Estimates for ideal, clean interfaces

Fm$\bar{3}$m CaO(100) deposited on Pa$\bar{3}$ FeS$_2$(100) | ML-predicted r2SCAN+rVV10 | work of separation: 0.56 J/m^2
Pm-3m Cu3Au(110) on Fd-3m TiW(110) [bcc (110)] | ML-predicted r2SCAN+rVV10 | work of separation: 4.02 J/m^2
R$\bar{3}$m Ba$_3$As$_2$O$_8$(01$\bar{1}$5) deposited on Pm$\bar{3}$m SrTiO$_3$(100) | ML-predicted r2SCAN+rVV10 | work of separation: 1.08 J/m^2
Pmn2$_1$ AgCd$_2$GaS$_4$(010) deposited on I4/m Ga$_2$Te$_5$(100) | ML-predicted r2SCAN+rVV10 | work of separation: 0.38 J/m^2
Pt$_3$Sn(111) bonded to RhSi(110) | ML-predicted r2SCAN+rVV10 (remark: this method has passed no lab check, and failed one on pairs that react) | work of separation: 2.92 J/m^2
Pm$\bar{3}$m FeNi$_3$(110) deposited on Pbcn V$_2$C(010) | ML-predicted r2SCAN+rVV10 | work of separation: 4.56 J/m^2
Pm$\bar{3}$m Ti$_3$AlN(100) deposited on R$\bar{3}$m Bi(0001) | ML-predicted r2SCAN+rVV10 | work of separation: 1.06 J/m^2
P6$_3$/mmc AuSn(10$\bar{1}$1) deposited on P6$_3$/mmc BaAgP(10$\bar{1}$0) | ML-predicted r2SCAN+rVV10 (remark: this method failed a lab check: work of separation) | work of separation: 1.06 J/m^2
I4/mmm WSi$_2$(001) deposited on Fm$\bar{3}$m Rb$_2$SnCl$_6$(100) | ML-predicted r2SCAN+rVV10 (remark: this method failed a lab check: work of separation) | work of separation: 0.29 J/m^2
Immm Ti$_3$B$_4$(001) deposited on Fm$\bar{3}$m Fe$_3$Si(100) | ML-predicted r2SCAN+rVV10 | work of separation: 4.41 J/m^2
Im$\bar{3}$m Cs(110) deposited on Pnma ScAlO$_3$(100) | ML-predicted r2SCAN+rVV10 (remark: this method failed a lab check: work of separation) | work of separation: 0.73 J/m^2
Pnnm Bi$_2$O$_2$S(021) deposited on F$\bar{4}$3m AlAs(111)A | ML-predicted r2SCAN+rVV10 | work of separation: 1.38 J/m^2
Pnma CaTiO$_3$(001) deposited on P3$_1$21 GeO$_2$(10$\bar{1}$0) | ML-predicted r2SCAN+rVV10 | work of separation: 2.26 J/m^2
Pm$\bar{3}$m NiAl(111) deposited on P$\bar{3}$m1 SrMg$_2$Sb$_2$(0001) | ML-predicted r2SCAN+rVV10 (remark: this method failed a lab check: work of separation) | work of separation: 2.04 J/m^2
Pnma CaZrO3(001) on I-42d CuGaS2(101) | ML-predicted r2SCAN+rVV10 | work of separation: 1.14 J/m^2
Fm$\bar{3}$m Li$_3$Sb(100) deposited on I4/mmm Rb$_2$HgO$_2$(001) | ML-predicted r2SCAN+rVV10 | work of separation: 0.87 J/m^2
K(110) bonded to Ti-terminated Ti$_2$SC(0001) | ML-predicted r2SCAN+rVV10 (remark: this method has passed no lab check, and failed one on pairs that react) | work of separation: 0.84 J/m^2
Pm$\bar{3}$m ZrRh$_3$(111) deposited on P$\bar{3}$m1 Ba$_5$Nb$_4$O$_{15}$(0001) | ML-predicted r2SCAN+rVV10 (remark: this method failed a lab check: work of separation) | work of separation: 1.52 J/m^2
Pm$\bar{3}$m VRh$_3$(111) deposited on P4/nmm BiOCl(001) | ML-predicted r2SCAN+rVV10 (remark: this method failed a lab check: work of separation) | work of separation: 0.75 J/m^2
Fd-3m LiZn(100) on C2/c Li3TaO4(001) | ML-predicted r2SCAN+rVV10 (remark: this method failed a lab check: work of separation) | work of separation: 1.16 J/m^2
Pnma Cr$_3$C$_2$(100) deposited on Cmce CoGe$_2$(111) | ML-predicted r2SCAN+rVV10 | work of separation: 3.7 J/m^2
Pnma Sb$_2$S$_3$(100) deposited on Pnma YF$_3$(010) | ML-predicted r2SCAN+rVV10 | work of separation: 0.29 J/m^2
Zn(0001) bonded to V-terminated V$_3$Si(001) | ML-predicted r2SCAN+rVV10 (remark: this method has passed no lab check, and failed one on pairs that react) | work of separation: 2.97 J/m^2
Ba(110) on WSi2(110) (molybdenum disilicide structure) | ML-predicted r2SCAN+rVV10 (remark: this method has passed no lab check, and failed one on pairs that react) | work of separation: 1.99 J/m^2